These calculated values have been blurred a little, so none is exact.

System: O-site F next to a vacancy on the La sublattice (FO–VLa) in rhombohedral perovskite AlLaO₃; functional: approximate DFT-HSE06; acceptor level (-/0) above Ev: 0.19 eV.
Turning to diffusion of Ti-site In via Ti vacancies in hcp Ti, the approximate DFT-r2SCAN Eb(sol–vac) (attraction positive) amounts to 0.11 eV.
Here the energy barrier for three-dimensional migration for diffusion of Ti-site Co via Ti vacancies in hcp Ti (remark: The search reached its limit of time before it had tried every likely hop, so a lower path is likelier than usual) is given by approximate DFT-r2SCAN as about 1.26 eV.
For the E_seg (bulk → site) for a substitutional gallium impurity at the a-Ti₀.₅₀(Si,Ge)0.50-on-Si₀.₅Ge₀.₅ contact (sample 11, atomic plane 1, Si site 1, first shell of 2 Ge and 2 Si), the approximate r²SCAN (VASP, relaxed) value is -0.7 eV.
[approximate r²SCAN+rVV10 with HSE06 band edges] The conduction band offset (PtSeS relative to Mo₀.₂₅W₀.₇₅Te₂) for a vertical PtSeS/Mo₀.₂₅W₀.₇₅Te₂ heterostructure of monolayers is -1.21 eV.
For Al-site Si next to H at an interstitial site (Si_Al–Hᵢ) in alpha-Al₂O₃ (#167), approximate DFT-HSE06 gives the E_bind (neutral defects, energy released on pairing) as 3.4 eV.
For Al(111) on CaF2(110) (fluorite structure) (remark: this method failed a lab check: a work of adhesion's change between two substrates), the ideal work of separation expected from approximate r²SCAN+rVV10 is 0.53 J/m2.
For a system consisting of diffusion of Al-site In via Al vacancies in wurtzite AlN (triply negative), the approximate DFT-HSE06 migration energy in the (0 0 1) plane is 2.41 eV.
What does approximate DFT-r2SCAN give for the change in the band offsets of Si₀.₅Ge₀.₅ relative to Si of tin substituted for germanium or silicon at the interface of Si₀.₅Ge₀.₅ grown on Si(111) (1.95×10¹⁴ per cm²) (remark: the alloy is an ordered stand-in)? 0.0 eV.
Going by approximate DFT-r2SCAN, the minimum energy found with respect to the nearest pair for charge -4 and defect–defect distance 5.67 Å for Ga-site Zn next to a vacancy on the Ga sublattice (ZnGa–VGa) in zincblende GaAs (#216) (remark: Zn_Ga–v_Ga can rearrange into a lower defect) should be -0.22 eV.
When interstitial Zr diffusion in ordered zincblende In₀.₅Ga₀.₅As (doubly positive) is treated with approximate DFT-HSE06, the migration energy in the (0 0 1) plane is about 1.07 eV.
Applied to O as an interstitial at the interface of Ge on Si(001) (1.69×10¹⁴ per cm²) (remark: a nearly equal site gives another shift), approximate DFT-HSE06 gives the segregation energy from bulk Si as about -0.01 eV.
